1. LiInAlGeSb [R3m]: ML-r2SCAN+rVV10 spin-orbit-corrected cohesive energy E$_{coh}$ 3.2 eV/atom
2. CuZrOsIr [F$\bar{4}$3m]: ML-DFT (r2SCAN) spin-orbit-corrected cohesive energy E$_{coh}$ 6.1 eV/atom
3. Ru$_5$Ir$_4$Sn [C2/m]: ML-DFT (r2SCAN) spin-orbit-corrected cohesive energy E$_{coh}$ 5.9 eV/atom
4. Pr$_2$Ni$_{15}$ [R$\bar{3}$m]: ML-DFT (r2SCAN) spin-orbit-corrected cohesive energy E$_{coh}$ 4.6 eV/atom
5. Sb$_3$SeBr$_7$ [Cm]: ML-r2SCAN+rVV10 spin-orbit-corrected cohesive energy E$_{coh}$ 2.4 eV/atom
6. Ag3Au12Fe [P4/mmm]: ML-DFT (r2SCAN) spin-orbit-corrected cohesive energy E$_{coh}$ 3.5 eV/atom
7. Ca$_2$Rh$_4$CuSn$_3$ [P$\bar{4}$m2]: ML-DFT (r2SCAN) spin-orbit-corrected cohesive energy E$_{coh}$ 4.4 eV/atom
8. La$_8$Ho$_8$Zn$_2$Si$_3$Te$_8$P$_3$ [I4mm]: ML-r2SCAN+rVV10 spin-orbit-corrected cohesive energy E$_{coh}$ 5.1 eV/atom
9. NiIrPt [P4/nmm]: ML-DFT (r2SCAN) spin-orbit-corrected cohesive energy E$_{coh}$ 5.4 eV/atom
10. SrCaLaMg$_8$Sc [P$\bar{3}$m1]: ML-DFT (r2SCAN) spin-orbit-corrected cohesive energy E$_{coh}$ 2.2 eV/atom
11. Ta$_2$Pd$_3$Se$_8$ [Pbam]: ML-DFT (r2SCAN) spin-orbit-corrected cohesive energy E$_{coh}$ 4.3 eV/atom
12. Li2BaSnF8 (lithium barium tin fluoride) [I-4]: ML-DFT (r2SCAN) spin-orbit-corrected cohesive energy E$_{coh}$ 4.5 eV/atom
13. Sr$_2$AgAuSb$_2$ [Pm]: ML-r2SCAN+rVV10 spin-orbit-corrected cohesive energy E$_{coh}$ 3.6 eV/atom
14. SrAu$_4$Ge$_{12}$ [Im$\bar{3}$]: ML-DFT (r2SCAN) spin-orbit-corrected cohesive energy E$_{coh}$ 3.7 eV/atom
15. SrCa$_3$Co [Pm$\bar{3}$m]: ML-DFT (r2SCAN) spin-orbit-corrected cohesive energy E$_{coh}$ 2.5 eV/atom
16. ZnNi2Bi [Imma]: ML-DFT (r2SCAN) spin-orbit-corrected cohesive energy E$_{coh}$ 3.0 eV/atom
17. K$_2$Ca$_5$S$_2$ [P$\bar{3}$m1]: ML-r2SCAN+rVV10 spin-orbit-corrected cohesive energy E$_{coh}$ 3.1 eV/atom
18. Zr$_2$TaTe$_6$ [P1]: ML-DFT (r2SCAN) spin-orbit-corrected cohesive energy E$_{coh}$ 4.2 eV/atom
19. Ca$_2$BaVAs$_2$ [Pmc2$_1$]: ML-r2SCAN+rVV10 spin-orbit-corrected cohesive energy E$_{coh}$ 3.9 eV/atom
20. LaNiPtIr$_2$ [P2$_1$/m]: ML-DFT (r2SCAN) spin-orbit-corrected cohesive energy E$_{coh}$ 5.9 eV/atom
21. Mn$_{14}$Al$_7$Fe$_{40}$PdPt$_6$ [I4/mmm]: ML-DFT (r2SCAN) spin-orbit-corrected cohesive energy E$_{coh}$ 4.4 eV/atom
22. K$_3$Tl$_3$MgBr$_8$ [R$\bar{3}$m]: ML-r2SCAN+rVV10 spin-orbit-corrected cohesive energy E$_{coh}$ 2.8 eV/atom
23. Sc$_4$GeCBi [Cmcm]: ML-DFT (r2SCAN) spin-orbit-corrected cohesive energy E$_{coh}$ 5.0 eV/atom
24. MnPd$_4$Mo [R3m]: ML-DFT (r2SCAN) spin-orbit-corrected cohesive energy E$_{coh}$ 4.4 eV/atom